Surrogate-model predictions

R-3 Ba2BiSbO6(0001) on F-43m GaSb(110); surrogate r2SCAN+rVV10; work of separation W_sep 0.46 J m-2
HfSi2(010)/Ni(111); surrogate r2SCAN+rVV10; work of separation W_sep 4.73 J m-2
Mo3Te4(10-11)/B(01-12); surrogate r2SCAN+rVV10 (remark: this method failed a lab check: work of separation); work of separation W_sep 1.84 J m-2
Ta4AlC3(0001)/Ga4GeO8(201); surrogate r2SCAN+rVV10 (remark: this method failed a lab check: work of separation); work of separation W_sep 3.24 J m-2
I41/amd ThSiO4(110) on P63/m Ba4Ta2O9(10-12); surrogate r2SCAN+rVV10; work of separation W_sep 0.84 J m-2
Tc(0001)/LaCuOSe(101); surrogate r2SCAN+rVV10 (remark: this method failed a lab check: work of separation); work of separation W_sep 2 J m-2
Fd-3m ScNi2(111) on R-3 ZnSnF6(01-12); surrogate r2SCAN+rVV10 (remark: this method failed a lab check: work of separation); work of separation W_sep 3.38 J m-2
TiAl(101)/Mo-terminated Mo3Si(110) (A15 structure) interface; surrogate r2SCAN+rVV10 (remark: this method has passed no lab check, and failed one on pairs that react); work of separation W_sep 4.19 J m-2
Pnnm CuSe2(010) on R-3m Sb(0001); surrogate r2SCAN+rVV10; work of separation W_sep 0.41 J m-2
Mo2N(001)/Zr3AlN(001); surrogate r2SCAN+rVV10; work of separation W_sep 3.45 J m-2
cubic TaN(100)/SrGa4(103); surrogate r2SCAN+rVV10; work of separation W_sep 1.34 J m-2
CsAu(110)/Rb2PtCl6(100); surrogate r2SCAN+rVV10; work of separation W_sep 0.53 J m-2